Machine-learning estimates, not calculations

compound & method & remark & result \\
\hline
P21/m HfS3(001) on Pnma Sr2Sn(100) & ML-estimated r²SCAN+rVV10 & - & separation work 1.06 J/m2 \\
orthorhombic Y3Ge4(001) covered by monoclinic Ni5Ge3(110) & ML-estimated r²SCAN+rVV10 & - & separation work 2.55 J/m2 \\
chalcopyrite CuAlTe2(001) covered by cubic CuI(100) & ML-estimated r²SCAN+rVV10 & - & separation work 1.18 J/m2 \\
tetragonal PdHg(110) covered by orthorhombic SrSn(010) & ML-estimated r²SCAN+rVV10 & - & separation work 1.26 J/m2 \\
I4/mcm Mo5Si3(110) on P21/c HfO2(10-1) & ML-estimated r²SCAN+rVV10 & this method failed a lab check: work of separation & separation work 1.64 J/m2 \\
β-TeO3(0001) covered by hexagonal LaGa2(0001) & ML-estimated r²SCAN+rVV10 & this method failed a lab check: work of separation & separation work 7.09 J/m2 \\
trigonal CaI2(0001) covered by orthorhombic Cu2SnTe3(101) & ML-estimated r²SCAN+rVV10 & this method failed a lab check: work of separation & separation work 0.19 J/m2 \\
rhombohedral Bi(01-12) covered by hexagonal Zn(10-10) & ML-estimated r²SCAN+rVV10 & - & separation work 0.94 J/m2 \\
rhombohedral RbTbSe2(11-20) covered by hexagonal Dy(0001) & ML-estimated r²SCAN+rVV10 & this method failed a lab check: work of separation & separation work 1.18 J/m2 \\
tetragonal TeO2(100) covered by monoclinic CoGe(100) & ML-estimated r²SCAN+rVV10 & this method failed a lab check: work of separation & separation work 1.15 J/m2 \\
rhombohedral TlBiS2(10-14) covered by tetragonal CuAl2(211) & ML-estimated r²SCAN+rVV10 & this method failed a lab check: work of separation & separation work 1.05 J/m2 \\
tetragonal Sr4As2O(001) covered by cubic YPo(100) & ML-estimated r²SCAN+rVV10 & this method failed a lab check: work of separation & separation work 0.32 J/m2 \\
Pm-3n Mo3Si(100) on P-62m Pt2Ge(10-11) & ML-estimated r²SCAN+rVV10 & - & separation work 4.18 J/m2 \\
P-62m Pt2Ge(11-21) on I4/mmm Gd2BiO2(101) & ML-estimated r²SCAN+rVV10 & - & separation work 1.65 J/m2 \\
I4/mmm In(001) on P4/mmm TiAl(101) & ML-estimated r²SCAN+rVV10 & - & separation work 2.06 J/m2 \\
MAX-phase Ti2GaN(0001) covered by trigonal Ta2C(10-10) & ML-estimated r²SCAN+rVV10 & - & separation work 5.94 J/m2 \\
orthorhombic AgCuS(001) covered by orthorhombic Pt3Ge2(100) & ML-estimated r²SCAN+rVV10 & this method failed a lab check: work of separation & separation work 2.13 J/m2 \\
monoclinic ScTaO4(010) covered by cubic Ta3Al2C(100) & ML-estimated r²SCAN+rVV10 & this method failed a lab check: work of separation & separation work 1.86 J/m2 \\
P63/mmc AuSn(10-10) on Fm-3m Co2FeAl(111) & ML-estimated r²SCAN+rVV10 & - & separation work 2.94 J/m2 \\
rhombohedral RbLaO2(10-14) covered by face-centered cubic Pb(100) & ML-estimated r²SCAN+rVV10 & this method failed a lab check: work of separation & separation work 0.51 J/m2 \\
cubic ZrMo2(100) covered by orthorhombic NiGe(001) & ML-estimated r²SCAN+rVV10 & - & separation work 4.26 J/m2 \\
TiSi2(111) (Fddd) covered by CsCl-type TiTc(100) & ML-estimated r²SCAN+rVV10 & - & separation work 4.79 J/m2 \\
Fdd2 Y3Ge5(001) on P63/mmc LaSeF(10-10) & ML-estimated r²SCAN+rVV10 & this method failed a lab check: work of separation & separation work 0.97 J/m2 \\
rhombohedral SrZrN2(10-14) covered by rhombohedral BaSiF6(10-10) & ML-estimated r²SCAN+rVV10 & - & separation work 0.51 J/m2 \\
zircon TbVO4(110) covered by face-centered cubic Au(100) & ML-estimated r²SCAN+rVV10 & this method failed a lab check: work of separation & separation work 0.62 J/m2 \\
Pa-3 CuS2(100) on I4/mcm SrS2(112) & ML-estimated r²SCAN+rVV10 & this method failed a lab check: work of separation & separation work 0.59 J/m2 \\
FeSi-type PdGa(110) covered by hexagonal Sc5Si3(10-10) & ML-estimated r²SCAN+rVV10 & - & separation work 3.09 J/m2 \\
Re(0001) on Ni2B(101) (CuAl2 structure) & ML-estimated r²SCAN+rVV10 & this method has passed no lab check, and failed one on pairs that react & ideal work of separation (W_sep) 5.17 J/m2 \\
orthorhombic Ti3B4(001) covered by hexagonal close-packed Os(10-10) & ML-estimated r²SCAN+rVV10 & - & separation work 4.77 J/m2 \\
cubic NbO(100) covered by rhombohedral HgIn(10-14) & ML-estimated r²SCAN+rVV10 & - & separation work 2.25 J/m2 \\
Pt(111) on TiO2-ended BaTiO3(001) (cubic perovskite structure) & ML-estimated r²SCAN+rVV10 & this method failed a lab check: a work of adhesion's change between two substrates & ideal work of separation (W_sep) 1.36 J/m2 \\
P42/mnm CrO2(100) on Fm-3m NiO(100) & ML-estimated r²SCAN+rVV10 & this method failed a lab check: work of separation & separation work 1.19 J/m2 \\